Task: estimate the ML-r2SCAN+rVV10 result for K3Na5In2Te3Br22 [#2].
Answer: hole mass (along c) 6.4 m_e

Task: estimate the ML-r2SCAN+rVV10 result for AgIn5Te8 [P-42m].
Answer: hole mass (along c) 3.2 m_e

Q: What does ML-r2SCAN+rVV10 give for Cs2MnTe2 [#72]?
A: The hole mass (along c) is 3.2 m_e.

Task: estimate the ML-DFT (r2SCAN) result for BaLa2ZrN4 [#63].
Answer: hole mass (along c) 1.99 m_e

Task: estimate the ML-DFT (r2SCAN) result for GdDyS3 [#102].
Answer: hole mass (along c) 1.00 m_e

Task: estimate the ML-DFT (r2SCAN) result for PaTlCd7F20 [#36].
Answer: hole mass (along c) 13.6 m_e

Q: What does ML-r2SCAN+rVV10 give for AgIn5Se8 [#111]?
A: The hole mass (along c) is 5.5 m_e.

Task: estimate the ML-DFT (r2SCAN) result for Ca3C3Se [#187].
Answer: hole mass (along c) 0.74 m_e

Task: estimate the ML-DFT (r2SCAN) result for Ca3H5I [#63].
Answer: hole mass (along c) 0.83 m_e

Task: estimate the ML-r2SCAN+U result for Sr3FeIrO6 [#167].
Answer: hole mass (along c) 2.84 m_e

Task: estimate the ML-DFT (r2SCAN) result for Na2CuInF7 [#74].
Answer: hole mass (along c) 6.3 m_e

Task: estimate the ML-r2SCAN+rVV10 result for BaSe [#194].
Answer: hole mass (along c) 0.33 m_e

Task: estimate the ML-r2SCAN+U result for Mn2InLuO6 [#146].
Answer: hole mass (along c) 1.17 m_e

Q: What does ML-r2SCAN+U+rVV10 give for Na6Mn3Br14 [#143]?
A: The hole mass (along c) is 10.2 m_e.

Task: estimate the ML-r2SCAN+U result for Li4Mn3O7 [#5].
Answer: hole mass (along c) 6.9 m_e

Q: What does ML-r2SCAN+rVV10 give for BaPb2(BO3)2 [#147]?
A: The hole mass (along c) is 4.0 m_e.

Task: estimate the ML-DFT (r2SCAN) result for Cu3In2SbO6 [#167].
Answer: hole mass (along c) 7.1 m_e

Q: What does ML-DFT (r2SCAN) give for LaBiOSe2 [#129]?
A: The hole mass (along c) is 13.8 m_e.

Task: estimate the ML-r2SCAN+rVV10 result for Sr4Te3S [P3m1].
Answer: hole mass (along c) 1.33 m_e

Q: What does ML-r2SCAN+rVV10 give for Sb3N4O3 [#14]?
A: The hole mass (along c) is 2.49 m_e.

Q: What does ML-r2SCAN+rVV10 give for LiSb2F7 [#14]?
A: The hole mass (along c) is 4.5 m_e.

Task: estimate the ML-r2SCAN+rVV10 result for K4AgI5 [#11].
Answer: hole mass (along c) 3.0 m_e

Task: estimate the ML-DFT (r2SCAN) result for KMg2Cd2As3 [R-3m].
Answer: hole mass (along c) 3.4 m_e

Task: estimate the ML-DFT (r2SCAN) result for Li2CdCl4 [#148].
Answer: hole mass (along c) 4.5 m_e